Values estimated by a neural network for possibly hypothetical materials (not calculations):

ML-r²SCANh run on CaMg(O2)2 in C2 finished: static ε_r = 7.6